# Output of a DFT surrogate (not simulated directly)

We ran ML-r2SCAN+U on triclinic Mg₄MnO₅ in P1̄ and found that its density-of-states mass md* for holes is 9.1 m_e.
When monoclinic CH₆N₂OS in P2₁/c is calculated with ML-r2SCAN with spin–orbit coupling, the linear spin-splitting coefficient for holes is 0.0000 eV Å.
When trigonal NaGdZr₂GeO₈ in P3̄ is calculated with ML-HSE06 hybrid DFT, the mass density is 5.79 g/cc.
When Rb2Ga2ReBr6Cl6 in P21/c is calculated with ML-r2SCAN with spin–orbit coupling, the r2SCAN gap with SOC is 1.90 eV.
We ran ML-r2SCAN with HSE06 band edges on the Mg(Ga) defect in hexagonal Sr₃GaN₃ in P6₃/m (in the growth that favours it most) (remark: further charges may be stable) and found that its defect formation energy ΔHD,q (q = -1, EF = EV) is 2.37 eV.
We ran ML-r2SCAN+rVV10 and r2SCAN on BaSe in Fm-3m and found that its binding energy of the electron polaron is 46 meV.
We ran ML-r2SCAN meta-GGA on tetragonal RaLaF₅ in P4/mmm and found that its splitting of the top two valence bands is 0.013 eV.
When rhombohedral MgMn₅Zn₆Ni₃Ir in R3 is calculated with ML-r2SCAN meta-GGA, the total DOS at the Fermi energy is 0.405 per eV per atom.